Estimates, from a fitted model

ML-estimated Debye θ [K]:
strontium thulium cadmium oxide SrTm2CdO5 is 369
yttrium magnesium tungsten oxide YMgW2O8 is 395
CuIn8Mo2Sb is 209
nickel telluride Ni5Te2 is 260
barium nickel germanide BaNi4Ge is 255
Ba0.9Co0.1Tl3 is 124
ZrCoP is 529
Ge1.19Bi0.81Pd is 209